# Learned estimates of DFT results

Q: What does ML-r²SCAN+rVV10 with HSE06 band edges give for a V(O) center in YSbO3 (P2_1/m) (in the growth that favours it most) (remark: further charges may be stable)?
A: The formation energy ΔEf with the Fermi level at the center of the bandgap is 1.67 eV.

Task: estimate the ML model of the study of a defect (r²SCAN, against HSE06's band edges, with one trapped carrier's self-interaction removed) result for Li on Au's site in AuF3 (Pnma) (remark: further charges may be stable).
Answer: defect formation energy at mid-gap under the most favorable growth conditions 2.41 eV

Q: What does ML-r²SCAN+rVV10 with HSE06 band edges give for S on Se's site in Sr2Ge2Se5 (P21/c) (in the growth that favours it most) (remark: further charges may be stable)?
A: The formation energy ΔEf with the Fermi level at the center of the bandgap is -0.01 eV.

Task: estimate the ML model of the study of a defect (r²SCAN, against HSE06's band edges) result for a H(i) center in ZnP2 (P2_1/c) (remark: further charges may be stable).
Answer: defect formation energy at mid-gap under the most favorable growth conditions 1.74 eV

Task: estimate the ML-r²SCAN+rVV10 with HSE06 band edges result for a H(i) center in SbSiTe3 (R-3) (in the growth that favours it most) (remark: further charges may be stable).
Answer: formation energy ΔEf with the Fermi level at the center of the bandgap 1.31 eV

Q: What does an ML model of the study of a defect (r²SCAN, against HSE06's band edges) give for interstitial H in BaFe2GeSe6 (P1) (remark: further charges may be stable)?
A: The defect formation energy at mid-gap under the most favorable growth conditions is 1.20 eV.

Task: estimate the ML-r²SCAN+rVV10 with HSE06 band edges result for a Si(Al) center in K3AlAs2 (P-1) (in the growth that favours it most) (remark: further charges may be stable).
Answer: formation energy ΔEf with the Fermi level at the center of the bandgap 0.04 eV

Q: What does ML-r²SCAN with HSE06 band edges give for a F(Te) center in Bi3AsTe6 (Pm) (in the growth that favours it most) (remark: further charges may be stable)?
A: The formation energy ΔEf with the Fermi level at the center of the bandgap is 0.95 eV.

Task: estimate the ML-r²SCAN+rVV10 with HSE06 band edges result for Fe on In's site in InAl4Sb5 (Imm2) (in the growth that favours it most) (remark: further charges may be stable).
Answer: formation energy ΔEf with the Fermi level at the center of the bandgap 1.11 eV

Q: What does ML-r²SCAN with HSE06 band edges give for a V(O) center in Gd2OS2 (P2_1/c) (in the growth that favours it most) (remark: further charges may be stable)?
A: The formation energy ΔEf with the Fermi level at the center of the bandgap is 0.52 eV.

Task: estimate the ML-r²SCAN with HSE06 band edges result for Rb on Ba's site in BaSrY2S5 (P4/mmm) (in the growth that favours it most) (remark: further charges may be stable).
Answer: formation energy ΔEf with the Fermi level at the center of the bandgap 0.18 eV

Task: estimate the ML-r²SCAN with HSE06 band edges result for a F(O) center in LuVO4 (Cmcm) (in the growth that favours it most) (remark: further charges may be stable).
Answer: formation energy ΔEf with the Fermi level at the center of the bandgap 0.17 eV

Task: estimate the ML-r²SCAN+rVV10 with HSE06 band edges result for a Ni(Se) center in NiPSe (Pbcn) (in the growth that favours it most) (remark: further charges may be stable).
Answer: formation energy ΔEf with the Fermi level at the center of the bandgap 1.99 eV

Task: estimate the ML-r²SCAN with HSE06 band edges result for a Tb(Al) center in Al2O3 (R-3c) (in the growth that favours it most) (remark: further charges may be stable).
Answer: formation energy ΔEf with the Fermi level at the center of the bandgap 3.03 eV

Task: estimate the ML-r²SCAN with HSE06 band edges result for Mg on Sc's site in Sc4C3 (I-43d) (in the growth that favours it most) (remark: further charges may be stable).
Answer: formation energy ΔEf with the Fermi level at the center of the bandgap 0.54 eV

Q: What does ML-r²SCAN with HSE06 band edges give for B on Ba's site in BaGa3BSb2O12 (P21/m) (in the growth that favours it most) (remark: further charges may be stable)?
A: The formation energy ΔEf with the Fermi level at the center of the bandgap is 2.98 eV.

Q: What does ML-r²SCAN+rVV10 with HSE06 band edges give for a Te(i) center in CaHg3Te4 (P-43m) (in the growth that favours it most) (remark: further charges may be stable)?
A: The formation energy ΔEf with the Fermi level at the center of the bandgap is 1.10 eV.

Q: What does ML-r²SCAN+rVV10 with HSE06 band edges give for a Sc(Hf) center in HfS2 (P6_3/mmc) (in the growth that favours it most) (remark: further charges may be stable)?
A: The formation energy ΔEf with the Fermi level at the center of the bandgap is 0.54 eV.

Task: estimate the ML-r²SCAN+rVV10 with HSE06 band edges result for a F(Te) center in MoTe2 (P6_3/mmc) (in the growth that favours it most) (remark: further charges may be stable).
Answer: formation energy ΔEf with the Fermi level at the center of the bandgap 1.78 eV

Q: What does ML-r²SCAN with HSE06 band edges give for an Ag(i) center in BaGeTeO6 (P-6c2) (in the growth that favours it most) (remark: further charges may be stable)?
A: The formation energy ΔEf with the Fermi level at the center of the bandgap is 1.64 eV.

Q: What does ML-r²SCAN+rVV10 with HSE06 band edges give for S vacancy in Pd3V2S8 (Pbam) (in the growth that favours it most) (remark: further charges may be stable)?
A: The formation energy ΔEf with the Fermi level at the center of the bandgap is 1.26 eV.

Q: What does ML-r²SCAN with HSE06 band edges give for a Si(Ga) center in CuBeGaSe3 (Cm) (in the growth that favours it most) (remark: further charges may be stable)?
A: The formation energy ΔEf with the Fermi level at the center of the bandgap is 1.07 eV.

Q: What does an ML model of the study of a defect (r²SCAN, against HSE06's band edges) give for a H(i) center in MgZnTeSe (P3m1) (remark: further charges may be stable)?
A: The defect formation energy at mid-gap under the most favorable growth conditions is 1.79 eV.

Q: What does ML-r²SCAN with HSE06 band edges give for a H(i) center in Ca4P6O19 (P-1) (in the growth that favours it most) (remark: further charges may be stable)?
A: The formation energy ΔEf with the Fermi level at the center of the bandgap is 1.34 eV.